Wherever a method is named below, the value is a machine-learned estimate of what it would give, not a calculation or measurement. Some random noise has been added.

Within the surrogate HSE06 approximation, the interstitial trapping energy for Ru at an interstitial site held at a single S2V defect in germanium (remark: all defects neutral) takes the value about 2.60 eV.
Within the surrogate HSE06 approximation, the neutral binding energy (referenced to the two isolated neutral defects, positive if pairing is favoured) for the 1NN complex of the V_As defect with one Ge atom in place of a host In atom in InGaAs2 takes the value 0.0 eV.
Within surrogate HSE06, the sequential binding energy (energy with which the preformed neutral cluster holds one further neutral interstitial) for the complex formed when one Cu atom in an interstitial position joins a vacancy decorated with two S on adjacent substitutional sites in silicon comes to about 2.8 eV.
Applied to the dopant-decorated vacancy CGa2V in silicon, surrogate HSE06 gives the total association energy (energy released when the vacancy and all dopants come together, all species neutral) as 3.13 eV.
Method: surrogate r2SCAN; property: energy of segregation (dopant at the optimal interface site minus dopant in the semiconductor); structure: interstitial C at the interface that Ge(110) forms with NbSi2 (remark: an idealized interface); value: about -3.0 eV.
The pair binding energy obtained with surrogate HSE06 for the Br_Si substitutional defect next to Hf at an interstitial site in SiGe (remark: all defects neutral) is about 2.59 eV.
The surrogate HSE06 binding energy (energy released when two neutral defects form a neutral pair) for the W interstitial paired with one Sc atom in an interstitial position at nearest-neighbour distance in fluorite CeO2 is 0.4 eV.
Q: What is the surrogate HSE06 pairwise binding energy for the nearest-neighbour configuration of a single C atom replacing Si and the F_i defect in SiGe, ordered as zinc blende (the real alloy is random) (remark: all defects neutral)? A: about 0.5 eV.
